(100)-oriented LaCr4AgTe8 surface (P4/mmm) by ML-BEEF-vdW, on RPBE's structures => BEEF-vdW sulfur adsorption energy E_ads -0.54 eV
(211)-oriented LaGe6ZrTe4S4 surface (P23) by ML-RPBE => RPBE-calculated oxygen adsorption energy ΔE_O* -0.48 eV